Estimates, from a fitted model

# ML-estimated out-of-plane lattice constant [Å]; ML-estimated formation enthalpy [eV/atom]; ML-estimated Debye temperature [K]
P4/nmm Sn<sub>9</sub>Y<sub>5</sub>Li<sub>2</sub> 8.75, -0.68, 250
I4mm SrZrSn3 12.90, -0.60, 220
R-3m Ta<sub>0.54</sub>Mn<sub>0.3</sub>Al<sub>0.152</sub>In<sub>0.008</sub> 10.42, -0.19, 350
R-3m Cu<sub>3</sub>AgRb<sub>4</sub>F<sub>12</sub> 14.11, -2.32, 270
R-3 Tl<sub>2</sub>HfCl<sub>6</sub>O<sub>18</sub> 11.14, -0.43, 190
P6<sub>3</sub>/mcm Ni<sub>2</sub>Rb<sub>2</sub>TeO<sub>6</sub> 12.80, -1.51, 310
P-62m RhSnSc 3.498, -0.93, 310
P4/mmm LuGa5Si 8.32, -0.31, 270